The ML-estimated bulk modulus B of B6S is of order 175 GPa.